Q: What does ML-r2SCAN+rVV10 give for As7Br9O12 (I-42m) (at 300 K)?
A: The lattice thermal conductivity without isotope scattering is 0.37 W m⁻¹ K⁻¹.

Q: What does ML-r2SCAN+rVV10 give for a film of α-Al (111) on tetragonal Cu2HgSiTe4 (001) (remark: this method failed a lab check)?
A: The work of interfacial separation is 0.83 J/m2.

Task: estimate the ML-r²SCAN result for Ba2SrTl2N2 (P2_1/m).
Answer: estimated electronic band gap 0.00 eV

Q: What does ML-r²SCAN give for the Ti3CoMo8C8 (100) surface (I4/m)?
A: The E_ads of H2O (r2SCAN) is -0.84 eV.

Q: What does ML-r²SCAN give for amorphous Ti79Si21 oxide (remark: a learned potential made the glass)?
A: The ΔEf is -2.85 eV per atom.

Q: What does ML-r²SCAN give for the ordered Mg0.75Zn0.25O (131) surface (Cmmm)?
A: The valence band maximum below the vacuum level is 5.17 eV.

Task: estimate the ML-r2SCAN with HSE06 band edges result for Ni3Si on InAlAs2(001) (remark: this method failed a lab check).
Answer: n-type barrier height 0.62 eV

Task: estimate the ML-r²SCAN result for GaCu2W (Fm-3m).
Answer: resistivity ρ at 300 K 18.8 μΩ-cm

Task: estimate the ML-r2SCAN+rVV10 result for Pm-3m CuAu3(110) on R-3m BaGeF6(11-20), fit 3 (remark: this method failed a lab check).
Answer: work of interfacial separation 0.40 J/m2

Task: estimate the ML-PBEsol+U result for Sr4BeMo2PtO12 (C2).
Answer: low-frequency dielectric constant 31.0

Q: What does ML-RPBE give for the WNi7 (103) surface (I4/mmm)?
A: The Ead of O using RPBE is -0.79 eV.

Task: estimate the ML-r²SCAN result for Ga2TeSF2 (P-3m1).
Answer: hole effective mass mh* 0.72 m_e

Q: What does ML-r2SCAN+rVV10 with HSE06 band edges give for Pm-3m BaSnO3(110) on Pnma LaScO3(001)?
A: The VBO (BaSnO3 − LaScO3) is -0.40 eV.

Task: estimate the ML-r²SCAN result for the NpOS (112) surface (P4/nmm).
Answer: work function Φ 4.34 eV

Task: estimate the ML-r²SCAN result for RbBrF6 (R-3m).
Answer: average LTC at 300 K excluding isotope scattering, from r2SCAN Boltzmann transport calculations 0.82 W m⁻¹ K⁻¹

Task: estimate the ML-r2SCAN+rVV10 result for a neutral Tl vacancy in Ac4TlSb4Te5 (C2/c) (Tl-rich).
Answer: energy of formation 0.92 eV

Task: estimate the ML-r2SCAN+rVV10 result for Ga0.66Sc0.2Si0.14OxNy glass (N/(N+O) = 0.5) (remark: a learned potential made the glass).
Answer: Young's modulus E 138 GPa

Q: What does ML-PBEsol give for Pd2CaGe2N2 (P2_1/m)?
A: The resistivity ρ at 300 K is 31.0 μΩ-cm.

Task: estimate the ML-r2SCAN+rVV10 result for Rb5NaBr6 (C2/m).
Answer: hole effective mass mh* 4.5 m_e

Task: estimate the ML-HSE06 result for Y3RuSb4 (P4/nmm).
Answer: estimated electronic band gap 0.00 eV

Q: What does ML-r²SCAN give for Y3Ta8C16 (R-3m)?
A: The shear modulus is 157 GPa.

Task: estimate the ML-r²SCAN result for Sr2Au7Ge (P-4m2).
Answer: estimated electronic band gap 0.00 eV

Q: What does ML-r2SCAN and HSE06 give for NiMgF6 (R-3)?
A: The low-frequency dielectric constant is 5.09.

Task: estimate the ML-r²SCAN result for BaSn2O5 (R-3m).
Answer: ΔEf -2.13 eV per atom

Q: What does ML-r2SCAN+U give for Tm2FeTiO6 (P-1)?
A: The electron effective mass is 4.4 m_e.

Task: estimate the ML-r²SCAN result for the point defect V_Y^× in Y2Se2O7 (Fd-3m) (Y-rich conditions).
Answer: energy of formation 11.35 eV

Task: estimate the ML-r2SCAN, without spin-orbit coupling, over all directions result for Li3Ni2SbO6 (C2/m).
Answer: electron effective mass 0.53 m_e

Q: What does an ML model of the study of adsorption in HSE06+D4 (starting from r2SCAN's structures) give for the (110) surface of AgGa4Al3 (C2/m)?
A: The HSE06-D4 Ead of H is 0.03 eV.

Q: What does ML-HSE06 with spin–orbit coupling give for the GaN/In0.3125Al0.1875Ga0.5N heterojunction grown on In0.1875Al0.8125N(0001) (remark: this method failed a lab check)?
A: The CBO (In0.3125Al0.1875Ga0.5N − GaN) is -0.60 eV.

Task: estimate the ML-r²SCAN result for LaPaO4 (R-3m).
Answer: electron effective mass 3.6 m_e

Task: estimate the ML-r²SCAN result for the MgCo2Ge (311) surface (Fm-3m).
Answer: work function Φ 3.83 eV

Q: What does ML-r2SCAN+rVV10 with HSE06 band edges give for the orthorhombic KAs (001)/perovskite GdScO3 (100) interface, fit 2 (remark: 4f levels left out)?
A: The VBO (KAs − GdScO3) is 3.58 eV.